Estimated by a model fitted to DFT

Formula  Symmetry  Case  Method  Result
GaP  -  -4 state of Ca_Ga–V_Ga pair, zinc-blende  ML-estimated r2SCAN  kinetic barrier to long-range diffusion 2.21 eV
α-Al2O3  -  interstitially diffusing P in the +3 charge state  ML-r2SCAN  kinetic barrier to long-range diffusion 2.81 eV
tetragonal SrTiO3  -  Ni atom at an interstitial site in charge state 0  ML-predicted r2SCAN  migration barrier 1.22 eV
InGaZnO4  -  Y in interstitial configuration [+3], ordered crystalline  ML-estimated HSE06  long-range migration barrier 1.5 eV
rock-salt TiN  -  vacancy-mediated Re_N (V_N partner)  surrogate r2SCAN  energy barrier for diffusion (excluding formation) 3.93 eV
NiSi2  -  O_Ni–V_Ni complex, fluorite-type  estimated r2SCAN  long-range migration barrier 2.87 eV
HfO2  P21/c  carbon hopping via vacancies, monoclinic, on O's site, paired with a vacancy of O, charge +2  estimated r2SCAN  rate-limiting migration barrier 2.44 eV
TiO2  I41/amd  Ta atom at an interstitial site [+5], anatase  estimated r2SCAN  migration barrier 2.32 eV
bixbyite Y2O3  -  0 state of Hf(i)  ML-estimated r2SCAN  diffusion barrier 1.72 eV
rock-salt MgO  -  Lu interstitial, q = +1  estimated HSE06  migration barrier 1.32 eV
GeO2  P42/mnm  Mo migration by the vacancy mechanism, rutile, on Ge's site, paired with a vacancy of Ge, charge -2  ML-HSE06  migration enthalpy 3.21 eV
ZnSe  -  W substituting Zn and migrating via a Zn vacancy [+2], zinc-blende  ML-estimated HSE06  activation energy for migration 2.06 eV
ZnO  P63mc  Nb interstitial in charge state +3, wurtzite  surrogate r2SCAN  activation energy for migration 1.23 eV
GaAs  F-43m  Pd migration by the interstitial mechanism, zinc-blende, charge 0  ML-predicted HSE06  rate-limiting migration barrier 0.32 eV
SnO2  -  interstitial W, q = +5, rutile  ML-estimated r2SCAN  diffusion barrier 1.44 eV
SiC  F-43m  N on the Si site paired with a Si vacancy with charge -1, 3C  surrogate r2SCAN  long-range migration barrier 5.81 eV
Si  -  Ti_Si–V_Si pair carrying total charge +1, diamond-cubic  estimated HSE06  migration enthalpy 1.99 eV
bixbyite In2O3  -  Ru in interstitial configuration, q = +3  ML-estimated r2SCAN  diffusion barrier 1.66 eV
Al  Fm-3m  vacancy-assisted Ni on Al sites (with V_Al), fcc  ML-estimated r2SCAN  rate-limiting migration barrier 1.06 eV
fcc Cu  -  Ca_Cu-V_Cu pair  ML-predicted r2SCAN  migration energy 1.06 eV
BAs  F-43m  Be migration by the vacancy mechanism, zinc-blende, on B's site, paired with a vacancy of B, charge -4  surrogate r2SCAN  migration energy 3.3 eV
monoclinic ZrO2  -  -1 state of mobile interstitial B  surrogate r2SCAN  energy barrier for diffusion (excluding formation) 1.78 eV
SiO2  -  -1 state of I_int, α-quartz  ML-predicted r2SCAN  migration energy 0.35 eV
ordered zinc-blende Si$_{0.5}$Ge$_{0.5}$  -  migration of the vanadium interstitial, charge state 0  ML-estimated r²SCAN  migration barrier 1.48 eV